Surrogate-model predictions

{"formula": "Cu2O", "sg": "Pn-3m", "case": "B on Cu's site next to a vacancy of O", "xc": "estimated HSE", "E_bind for B(Cu)^+1 + V(O)^0 ⇌ (B(Cu)-V(O))^+1 (energy released on pairing) [eV]": 0.14}
{"formula": "polar orthorhombic hafnium oxide", "sg": "Pca2_1, #29", "case": "B(Hf)-Mn(Hf) pair", "xc": "ML-estimated HSE", "E_bind for B(Hf)^+1 + Mn(Hf)^+3 ⇌ (B(Hf)-Mn(Hf))^+4 (energy released on pairing) [eV]": 0.58}
{"formula": "monoclinic gallium oxide", "case": "Fe(Ga)-F(i) pair", "xc": "surrogate HSE", "remark": "shallow levels aren't counted", "(0/+1) level relative to the valence band maximum [eV]": 0.67}
{"formula": "tantalum carbide", "sg": "Fm-3m, #225", "case": "V(Ta)-mediated Sn(Ta) diffusion, rock-salt", "xc": "surrogate r²SCAN", "migration barrier [eV]": 5.08}
{"formula": "sinoite (disilicon dinitride oxide)", "case": "V(Si)-H(i) pair", "xc": "ML-HSE", "E_bind for V(Si)^-2 + H(i)^+1 ⇌ (V(Si)-H(i))^-1 (energy released on pairing) [eV]": 3.95}
{"formula": "monoclinic ZrO2", "sg": "P21/c", "case": "C on O's site next to W on Zr's site", "xc": "ML-estimated HSE", "remark": "shallow levels aren't counted", "(+4/+6) level relative to the valence band maximum [eV]": 2.24}
{"formula": "lanthanum aluminate", "sg": "R-3c, #167", "case": "Sb interstitial migration, rhombohedral, 3+ charge state", "xc": "ML-HSE", "migration barrier [eV]": 1.65}
{"formula": "strontium titanate", "sg": "I4/mcm, #140", "case": "Al interstitial migration, tetragonal, 1+ charge state", "xc": "surrogate HSE", "migration barrier [eV]": 1.49}
{"formula": "c-indium oxide", "case": "N(O)-P(O) pair", "xc": "estimated HSE", "remark": "shallow levels aren't counted", "(+4/+5) level relative to the valence band maximum [eV]": 0.13}
{"formula": "4H-SiC", "sg": "P63mc", "case": "F on C's site next to O on C's site", "xc": "estimated HSE", "E_bind for F(C)^-1 + O(C)^0 ⇌ (F(C)-O(C))^-1 (energy released on pairing) [eV]": 1.72}
{"formula": "HfSiO4", "sg": "I41/amd", "case": "I on O's site next to P on O's site", "xc": "ML-HSE", "E_bind for I(O)^+1 + P(O)^0 ⇌ (I(O)-P(O))^+1 (energy released on pairing) [eV]": 0.85}
{"formula": "zinc selenide", "sg": "F-43m, #216", "case": "V(Zn)-mediated Ag(Zn) diffusion, zinc-blende, 3- charge state", "xc": "ML-predicted HSE", "migration barrier [eV]": 1.41}
{"formula": "diamond cubic silicon", "case": "Cr(i)-Na(i) pair", "xc": "estimated HSE", "E_bind for Cr(i)^0 + Na(i)^+1 ⇌ (Cr(i)-Na(i))^+1 (energy released on pairing) [eV]": 0.3}
{"formula": "titanium dioxide", "sg": "P4_2/mnm, #136", "case": "V(Ti)-mediated Be(Ti) diffusion, rutile, 6- charge state", "xc": "estimated r²SCAN", "migration barrier [eV]": 1.48}
{"formula": "alpha-quartz silica", "case": "C(Si)-Se(O) pair", "xc": "ML-predicted HSE", "remark": "shallow levels aren't counted", "(+1/+2) level relative to the valence band maximum [eV]": 1.31}
{"formula": "zinc-blende AlAs", "sg": "F-43m", "case": "Ge on Al's site next to interstitial Li", "xc": "estimated HSE", "E_bind for neutral defects (energy released on pairing) [eV]": 0.13}
{"formula": "diamond-cubic germanium", "sg": "Fd-3m, #227", "case": "Cl(i)-Li(i) pair", "xc": "ML-predicted HSE", "E_bind for Cl(i)^+1 + Li(i)^+1 ⇌ (Cl(i)-Li(i))^+2 (energy released on pairing) [eV]": 0.03}
{"formula": "β-silicon nitride", "case": "Fe(Si)-Ti(Si) pair", "xc": "ML-estimated HSE", "E_bind for Fe(Si)^0 + Ti(Si)^0 ⇌ (Fe(Si)-Ti(Si))^0 (energy released on pairing) [eV]": 0.23}
{"formula": "InGaZnO4", "sg": "P2/m", "case": "As on Ga's site next to K on Ga's site, an ordered alloy", "xc": "estimated HSE", "E_bind for As(Ga)^+2 + K(Ga)^-2 ⇌ (As(Ga)-K(Ga))^0 (energy released on pairing) [eV]": 1.66}
{"formula": "wurtzite GaN", "sg": "P63mc", "case": "Cd on Ga's site next to interstitial N", "xc": "ML-estimated HSE", "E_bind for Cd(Ga)^-1 + N(i)^+1 ⇌ (Cd(Ga)-N(i))^0 (energy released on pairing) [eV]": 0.84}
{"formula": "zinc-blende gallium arsenide", "sg": "F-43m, #216", "case": "complex formed by Ga-site Zn and a vanadium interstitial defect", "xc": "estimated HSE", "E_bind for Zn(Ga)^-1 + vanadium(i)^+1 ⇌ (Zn(Ga)-vanadium(i))^0 (energy released on pairing) [eV]": 0.51}
{"formula": "hexagonal germanium dioxide", "case": "Mg(Ge)-Zn(Ge) pair", "xc": "estimated HSE", "E_bind for Mg(Ge)^0 + Zn(Ge)^-1 ⇌ (Mg(Ge)-Zn(Ge))^-1 (energy released on pairing) [eV]": 1.7}
{"formula": "cubic zinc telluride", "case": "Te(Zn)-Ni(i) pair", "xc": "estimated HSE", "E_bind for Te(Zn)^+1 + Ni(i)^+1 ⇌ (Te(Zn)-Ni(i))^+2 (energy released on pairing) [eV]": 0.1}
{"formula": "α-Al2O3", "sg": "R-3c", "case": "La on Al's site next to interstitial Cl", "xc": "estimated HSE", "E_bind for neutral defects (energy released on pairing) [eV]": 0.6}
{"formula": "hexagonal lanthanum oxide", "case": "Hf(La)-Co(i) pair", "xc": "ML-HSE", "E_bind for Fermi energy at the conduction band edge (energy released on pairing) [eV]": 0.57}
{"formula": "wurtzite ZnO", "sg": "P63mc", "case": "Li on Zn's site next to interstitial O", "xc": "estimated HSE", "E_bind for Li(Zn)^-1 + O(i)^0 ⇌ (Li(Zn)-O(i))^-1 (energy released on pairing) [eV]": 0.38}
{"formula": "cubic yttrium oxide", "case": "Zn(Y)-C(i) pair", "xc": "estimated HSE", "E_bind for Zn(Y)^-1 + C(i)^+2 ⇌ (Zn(Y)-C(i))^+1 (energy released on pairing) [eV]": 2.35}
{"formula": "BN", "sg": "F-43m", "case": "S on N's site next to interstitial vanadium (V, which isn't a vacancy)", "xc": "ML-estimated HSE", "E_bind for S(N)^+1 + vanadium(i)^+1 ⇌ (S(N)-vanadium(i))^+2 (energy released on pairing) [eV]": -0.75}
{"formula": "tetragonal tin monoxide", "case": "complex formed by Sn-site Sc and a vanadium interstitial defect", "xc": "estimated HSE", "E_bind for Sc(Sn)^-1 + vanadium(i)^+3 ⇌ (Sc(Sn)-vanadium(i))^+2 (energy released on pairing) [eV]": 1.26}
{"formula": "ordered Hf0.5Zr0.5O2", "sg": "Pc, #7", "case": "In(Hf)-Mg(Zr) pair, alloy in an ordered configuration", "xc": "ML-predicted HSE", "E_bind for In(Hf)^0 + Mg(Zr)^+1 ⇌ (In(Hf)-Mg(Zr))^+1 (energy released on pairing) [eV]": 0.91}
{"formula": "bromellite (beryllium oxide)", "case": "Sc(Be)-Y(Be) pair", "xc": "ML-estimated HSE", "E_bind for Sc(Be)^-1 + Y(Be)^-1 ⇌ (Sc(Be)-Y(Be))^-2 (energy released on pairing) [eV]": 1.52}
{"formula": "wurtzite aluminum nitride", "case": "P(N)-Al(i) pair", "xc": "estimated HSE", "E_bind for P(N)^0 + Al(i)^-1 ⇌ (P(N)-Al(i))^-1 (energy released on pairing) [eV]": 0.69}